# Learned estimates of DFT results for materials that may not exist (not first-principles results)

formula	space group	case	theory	remark	result
HgTc2O8	P-3, no. 147	-	ML-r2SCAN	-	bulk elastic modulus 14.5 GPa
NiRu5	Amm2, no. 38	-	ML-r2SCAN	-	G 167 GPa
YTaO4(−111) covered by Cd(0001)	-	-	ML-r²SCAN+rVV10 with HSE06 band edges	-	n-type barrier height 1.37 eV
single-layer GaSe on a Ca2N electrode	-	-	ML-r²SCAN+rVV10	-	work of separation without relaxation 1.47 J m-2
K3Li2ReO6	P21	-	ML-HSE06	-	estimated E_gap 3.92 eV
amorphous Hf1O1.71N0.19 on 4H-SiC	-	-	ML-r²SCAN with hybrid band edges	a learned potential made the glass; this method failed a lab check	conduction band offset Ec(insulator) − Ec(semiconductor) 0.63 eV
InOsAs	F-43m, no. 216	(111)-oriented surface	ML-r2SCAN	-	specific surface energy 0.66 J m-2
CoVO4	P4/nbm, no. 125	-	ML-r²SCAN+U	-	electron band mass 1.76 m_0